ML-HSE06+SOC predicts that In0.8125Ga0.1875As/In0.25Ga0.75As on InP(110) (remark: this method failed a lab check) has a valence-band edge of In0.8125Ga0.1875As above that of In0.25Ga0.75As of 0.05 eV.
ML-r2SCAN+U gives CaYAl2O6 in Pm, no. 6 a predicted bandgap energy of 0.00 eV.